A fitted model's guesses for known or invented materials (not calculations):

We ran ML-DFT (r2SCAN) on Th3Ge2N2 (space group P-6m2) and found that its shear modulus is 51 GPa.
We ran ML-r2SCAN+U on MoNd3O7 (space group P2_12_12_1) and found that its shear modulus is 61 GPa.
We ran ML-r2SCAN+U on Mo2V6Ra3O21 (space group P4_2/mcm) and found that its shear modulus is 31.5 GPa.
We ran ML-r2SCAN+rVV10 on Bi2SrO2F4 (space group I4/mmm) and found that its shear modulus is 41.0 GPa.
We ran ML-DFT (r2SCAN) on ordered Hf6.5Ti1.5GeC6 (space group P-62m) and found that its shear modulus is 150 GPa.
When CdLaFrSb (space group P4/mnc) is calculated with ML-DFT (r2SCAN), the shear modulus is 12.4 GPa.
We ran ML-DFT (r2SCAN) on InTiOs2 (space group Fm-3m) and found that its shear modulus is 96 GPa.
When S2EuAg2 (space group P-6m2) is calculated with ML-DFT (r2SCAN), the shear modulus is 21.0 GPa.